Compound	Functional	Remark	Result
In0.125Ga0.875P0.9375Sb0.0625/GaAs heterojunction, pseudomorphic on Ge(001)	ML-HSE06 + SOC	this method failed a lab check	hole barrier from In0.125Ga0.875P0.9375Sb0.0625 into GaAs -0.19 eV
In0.75Ga0.25P/Hg0.6875Mg0.3125S0.25Se0.75 on GaSb(110)	ML-HSE06 + SOC	this method failed a lab check	hole barrier from In0.75Ga0.25P into Hg0.6875Mg0.3125S0.25Se0.75 0.40 eV